Formula & Space group & System & Functional & Ionisation energy [eV] \\
\hline
B$_2$S$_3$(0 1 0) & No. 9 & from the bulk band edges & ML-r2SCAN & 5.9 \\
Zr3PtO8 & P-1 & (-112) surface, from the bulk band edges & ML-HSE06 & 7.1 \\
CN$_2$Sr(1 0 3) & No. 62 & from the bulk band edges & ML-HSE06 & 5.4 \\
AsGdO$_6$Ti(0001) & No. 163 & from the bulk band edges & ML-HSE06 & 6.9 \\
Fr3AlPPd3I3O22 & P312 & (0001) surface, from the bulk band edges & ML-r2SCAN & 4.7 \\
CaO$_3$Si(0 1 1) & No. 2 & from the bulk band edges & ML-HSE06 & 7.6 \\
yttrium titanium oxide Y$_2$TiO$_5$ & No. 36 & (1 1 0) surface plane, from the bulk band edges & ML-HSE06 & 6.9 \\
zinc hydride ZnH$_2$ & No. 136 & (1 1 0) surface plane, from the bulk band edges & ML-HSE06 & 6.8 \\
O$_3$Se(11-20) & No. 167 & from the bulk band edges & ML-r2SCAN & 9.9 \\
zinc titanium oxide Zn$_2$Ti$_3$O$_8$ & No. 12 & (1 1 1) surface plane, from the bulk band edges & ML-r2SCAN & 7.3 \\
thorium tin oxide ThSn$_2$O$_6$ & No. 12 & (0 1 1) surface plane, from the bulk band edges & ML-r2SCAN & 7.6 \\
As$_4$Au$_3$Ga$_3$S$_{10}$Te$_2$(0 0 1) & No. 5 & from the bulk band edges & ML-HSE06 & 5.8 \\